Estimated by a model fitted to DFT

orthorhombic Bi2TeO5(100) with a scheelite-type SrZnF4(001) overlayer | estimated r²SCAN+rVV10 | work of separation (WoS): 0.62 J/m^2
P63/mmc Hf(10-11) on Cmcm BaPd(010) | estimated r²SCAN+rVV10 | work of separation (WoS): 1.91 J/m^2
hexagonal NaO(10-10) with a cubic InAs(110) overlayer | estimated r²SCAN+rVV10 | work of separation (WoS): 1.15 J/m^2
hexagonal Si3N4(10-10) with an orthorhombic Sr2Nb2O7(010) overlayer | estimated r²SCAN+rVV10 | work of separation (WoS): 1.79 J/m^2
rhombohedral B(10-11) with a fcc Al(111) overlayer | estimated r²SCAN+rVV10 (remark: this method failed a lab check: work of separation) | work of separation (WoS): 2.57 J/m^2
Pm-3m MgAu(110) on P42/m La2Pd2O5(100) | estimated r²SCAN+rVV10 (remark: this method failed a lab check: work of separation) | work of separation (WoS): 1.23 J/m^2
cubic Laves phase PrPt2(110) with a C15 ZrW2(110) overlayer | estimated r²SCAN+rVV10 | work of separation (WoS): 4.99 J/m^2
hexagonal Pt2Ge(11-21) with a body-centered tetragonal In(101) overlayer | estimated r²SCAN+rVV10 | work of separation (WoS): 2.15 J/m^2
orthorhombic AlGaN2(100) [wurtzite (11-20)] with a B2 TiRe(110) overlayer | estimated r²SCAN+rVV10 (remark: this method failed a lab check: work of separation) | work of separation (WoS): 3.13 J/m^2
Pnnm CrB4(001) on P63/mmc Mg(10-10) | estimated r²SCAN+rVV10 | work of separation (WoS): 2.49 J/m^2
fergusonite GdNbO4(010) with a tetragonal Hf3Te2(001) overlayer | estimated r²SCAN+rVV10 (remark: this method failed a lab check: work of separation) | work of separation (WoS): 0.41 J/m^2
C2/m As2Te3(001) on P-3m1 MgI2(0001) | estimated r²SCAN+rVV10 | work of separation (WoS): 0.2 J/m^2
orthorhombic RuB2(110) with a hexagonal Nb3S4(10-10) overlayer | estimated r²SCAN+rVV10 | work of separation (WoS): 2.17 J/m^2
bcc Mo(111) with a cubic TaIr3(110) overlayer | estimated r²SCAN+rVV10 | work of separation (WoS): 5.96 J/m^2
orthorhombic CsS(011) with a rock-salt NdN(100) overlayer | estimated r²SCAN+rVV10 | work of separation (WoS): 0.42 J/m^2
Pbcn CaNb2O6(100) on Immm CsS(011) | estimated r²SCAN+rVV10 | work of separation (WoS): 0.93 J/m^2
Fm-3m Ca(110) on P63/mmc YCuO2(11-20) | estimated r²SCAN+rVV10 (remark: this method failed a lab check: work of separation) | work of separation (WoS): 1.25 J/m^2
P21/m V2O5(001) on P42/nmc ZrO2(101) | estimated r²SCAN+rVV10 | work of separation (WoS): 0.54 J/m^2
cubic ThN(100) with a rhombohedral Sb(0001) overlayer | estimated r²SCAN+rVV10 | work of separation (WoS): 1.16 J/m^2
cubic LaH2(111) with a cubic MgPd(110) overlayer | estimated r²SCAN+rVV10 | work of separation (WoS): 1.57 J/m^2
rhombohedral SbI3(10-11) with a δ-Ni2Si(001) overlayer | estimated r²SCAN+rVV10 (remark: this method failed a lab check: work of separation) | work of separation (WoS): 1.26 J/m^2
monoclinic TaTe2(20-1) with a tetragonal TiSb2(110) overlayer | estimated r²SCAN+rVV10 | work of separation (WoS): 0.68 J/m^2
R-3 CaSnO3(01-12) on P63/mmc LiO(0001) | estimated r²SCAN+rVV10 | work of separation (WoS): 1.18 J/m^2
I-4 Zr3Te(100) on I4/mmm Rb2HgO2(001) | estimated r²SCAN+rVV10 (remark: this method failed a lab check: work of separation) | work of separation (WoS): 1.53 J/m^2